We used a machine-learned model to estimate what the named method would give for every value below; these are not calculations or measurements. Some random noise has been added.

[estimated HSE06] The binding energy (cost of moving the two defects far apart, all species neutral) for SiGe, ordered as zinc blende (the real alloy is random) with F occupying one Ge site sitting right next to N substituting for Si is 2.43 eV.
The estimated r2SCAN value of the solute segregation energy (energy with the dopant at its preferred interface site less that with it in the semiconductor) for an interstitial H atom sitting between the WSi2 (MoSi2 type) film and the Si(001) surface (remark: an idealized interface) is -2.00 eV.
Within estimated HSE06, the pairwise binding energy for a complex of the Nb_Zn substitutional defect and Te substituting for S at nearest-neighbour separation in ZnS (F-43m) (remark: all defects neutral) comes to 0.4 eV.
Evaluating the relaxed interfacial work of separation for the Pt(001)-on-Fe2P-type Pd2Si(11-21) interface carrying 8.5e14 atoms/cm² of B (remark: this method has passed no lab check, and failed one on pairs that react) with estimated r2SCAN+rVV10 gives 2.6 J/m2.
Within estimated HSE06, the complex binding energy (sum of the two neutral formation energies minus that of the neutral pair) for a single Ni atom replacing Si and a single Ni atom replacing Ge in adjacent positions in the SiGe (F-43m) lattice comes to about -0.1 eV.
Checked the estimated r2SCAN+rVV10 relaxed separation work for the Ru(0001)/corundum-type In2O3(0001) interface after the addition of N at 0.23 monolayer coverage (remark: this method failed a lab check: a work of adhesion's change between two substrates) and got 0.9 J/m2.
Applied to Cu at an interstitial site at the plane of contact between Al and Si(111) (remark: an idealized interface), estimated r2SCAN gives the interface segregation energy (lowest-energy interface site minus semiconductor bulk site) as -1.7 eV.
Method: estimated HSE06; property: full dissociation energy (cost of separating the cluster into a vacancy and individual dopants, all neutral); structure: a single Be3SV defect in silicon; value: 7.5 eV.
The estimated r2SCAN value of the dopant segregation energy (best interface site relative to the semiconductor interior, negative if the interface is preferred) for an interstitial Ag atom at the Ge(001) face beneath a layer of HfRh (remark: an idealized interface) is -1.5 eV.
Modelling As at a site normally held by O paired with vanadium at an interstitial site at nearest-neighbour distance in rhombohedral LaAlO3 with estimated HSE06, one finds that the binding energy (cost of moving the two defects far apart, all species neutral) is 4.6 eV.
